In place of calculations or measurements, all entries below give a machine-learned model's estimate of what the named method would yield. Some random noise has been added.

Method: surrogate DFT-HSE06; property: E_bind for neutral pair from neutral constituents (> 0 is attractive); structure: interstitial C adjacent to interstitial H (C_i–H_i) in hafnon (hafnium silicate); value: about 4.2 eV.
Surrogate DFT-HSE06 incremental binding energy (separate cluster and interstitial minus the combined complex, all neutral) for the lithium interstitial attached to the vacancy-dopant cluster P4V in diamond cubic Si: 3.2 eV.
The relaxed work of separation (cost per unit area of detaching the film, with the impurity on the more favourable face) that surrogate DFT-r2SCAN assigns to the Sb (0001)/ZrO2-terminated BaZrO₃ (001) interface after the addition of 0.81 ML of chlorine (remark: not checked against measurements) is 0.3 J/m².
For a system consisting of C on O's site next to interstitial Mo in rutile SnO2 (P42/mnm), the surrogate DFT-HSE06 binding energy of the complex (neutral defects, isolated defects minus complex) is 4.33 eV.
We report the surrogate DFT-r2SCAN work of adhesion (energy per area to part the interface into relaxed surfaces, leaving the impurity where the energy is lower) for the Sb (0001)/B-terminated HfB₂ (0001) boundary decorated with 9.8e14 atoms/cm² of nitrogen (remark: not checked against measurements) as 0.1 J/m².
Modelling a Clᵢ-Al_{Si} pair in diamond cubic silicon with surrogate DFT-HSE06, one finds that the binding energy (positive if they attract) (between neutral defects) is about 1.25 eV.
Our surrogate DFT-r2SCAN estimate of the film-substrate work of separation (including relaxation, with the impurity remaining on the surface where it is more stable) for the interface between Cd (0001) and B-terminated ZrB₂ (0001) containing 8.7 atoms/nm² of chlorine (remark: not checked against measurements) is about 0.1 J/m².
For the relaxed work of adhesion for the Ni (111)-on-RuO₂ (110) interface carrying silicon impurities at 7.7e14 cm⁻² (remark: this method has passed no lab check, and failed one on pairs that react), the surrogate r2SCAN+rVV10 value is 3.2 J/m².
Note on Al₃Sc (111) on B-terminated HfB₂ (0001) with 4.5e14 oxygen atoms per square centimetre between them (remark: this method has passed no lab check, and failed one on pairs that react): work of separation (relaxed, with the impurity staying on whichever surface gives the lower energy) with surrogate r2SCAN+rVV10 is about 2.47 J/m².
If surrogate DFT-r2SCAN is used for the iron interstitial at the interface of Si (001) with an overlayer of La (remark: an idealized interface), the resulting energy of segregation (dopant at the optimal interface site minus dopant in the semiconductor) is -2.14 eV.
According to surrogate DFT-HSE06, the binding energy (positive if they attract) (between neutral defects) for the P-Sn pair (P(Ge)–Sn(Ge)) in diamond-cubic Ge (Fd-3m) equals 0.65 eV.
The predicted relaxed work of separation (impurity left on the energetically preferred surface) for the Re (0001)-on-MgO (110) interface carrying sulfur at 2.3 atoms per nm² (remark: this method failed a lab check: a work of adhesion's change between two substrates), using surrogate r2SCAN+rVV10, is 1.0 J/m².
Evaluating the total vacancy-dopant binding energy for the vacancy-dopant cluster SiS3V in diamond-cubic Ge (remark: all defects neutral) with surrogate DFT-HSE06 gives about 6.9 eV.
Here the segregation energy (best interface site versus semiconductor bulk, negative values favour pile-up) for gallium at a site normally held by Si at the interface that SiGe (001) forms with NbRh₃ (remark: an idealized interface) is given by surrogate DFT-r2SCAN as -0.13 eV.
Our surrogate DFT-HSE06 estimate of the binding energy (positive if they attract) (between neutral defects) for the complex formed by a substitutional La impurity at the Zn site and a substitutional Pt impurity at the Zn site in zinc selenide is 2.0 eV.
For the Ni_i defect sitting between the PtAl₂ film and the Si (110) surface (remark: an idealized interface), the surrogate DFT-r2SCAN segregation energy (dopant energy at the best interface site minus that inside the semiconductor) is -1.0 eV.
Our surrogate DFT-r2SCAN estimate of the interface segregation energy (referenced to the dopant inside the semiconductor, negative if the best interface site attracts it) for an interstitial silver atom sitting between the a-Sn₀.₆Zn₀.₄O₁.₆ film and the Si (001) surface (remark: an idealized interface; a learned potential made the glass) is -1.64 eV.
